Estimates, from a fitted model

For each compound: ML-estimated band gap [electron volts]; ML-estimated melting temperature [K]; ML-estimated modulus of rigidity [GPa]; ML-estimated nanoindentation hardness [GPa]
Cs4Sn3Se15 = 1.8 813 8.1 0.9
KSnAu0.4Ag0.6S3 = 2.2 882 10.8 1.2
zinc dihydride = 4.6 417 15.6 1.8
Li5GaS4 = 3.9 1344 25.2 2.6
SrAg2As2O7 (C2/c) = 2.9 1115 20.9 2.6
RbSn2Cl5 = 3.9 574 9.0 0.45
K3Ag9(PS4)4 = 2.7 963 13.1 1.5
NiP2Sr2 = 0.60 1513 32.4 4.4